# Neural-network predictions (not simulated directly)

At the ML-r2SCAN+rVV10 level, CuCd2AlTe4 in I-42m (remark: without LO-TO splitting) shows a maximum zone-center phonon frequency (no LO-TO splitting) of 307 cm^-1.